ML estimates for possibly hypothetical materials.

formula & space group & functional & volume [A^3/atom] \\
\hline
Zr$_2$CoRu intermetallic & P4/mmm, tetragonal & ML-DFT (r2SCAN) & 16.9 \\
AsCl$_5$ORb$_2$ & I4mm, tetragonal & ML-DFT (r2SCAN) & 27.0 \\
yttrium hafnium phosphide (YHf$_2$P$_2$) & P4/mbm, tetragonal & ML-DFT (r2SCAN) & 19.3 \\
MgPd$_4$PtAl$_2$ intermetallic & P4/mmm, tetragonal & ML-DFT (r2SCAN) & 14.6 \\